hexagonal Zn3Mg6Y2 in P-62m by ML-r2SCAN -> elastic constant C33 72 GPa
orthorhombic Au2Ni2Mg10EuCa in Immm by ML-r2SCAN -> elastic constant C33 83 GPa
monoclinic AlPO2S2 in C2 by ML-r2SCAN -> elastic constant C33 50 GPa
orthorhombic Mo5V5Si6 in Amm2 by ML-r2SCAN -> elastic constant C33 419 GPa
monoclinic Ir3Sr2O8 in C2/m by ML-r2SCAN -> elastic constant C33 220 GPa
triclinic Cu5Na2Si4O14 in P-1 by ML-r2SCAN -> elastic constant C33 153 GPa
tetragonal In5RhCr2 in P4_2/mnm by ML-r2SCAN -> elastic constant C33 121 GPa
monoclinic Zn8Cu3 in C2/m by ML-r2SCAN -> elastic constant C33 177 GPa
rhombohedral Bi2HfSr in R-3m by ML-r2SCAN+rVV10 -> elastic constant C33 80 GPa
monoclinic MoNaSb4 in Cm by ML-r2SCAN -> elastic constant C33 81 GPa
V3Ni4Pt2 in Immm by ML-r2SCAN -> elastic constant C33 366 GPa
rhombohedral ZnSr2Ba in R3m by ML-r2SCAN -> elastic constant C33 23 GPa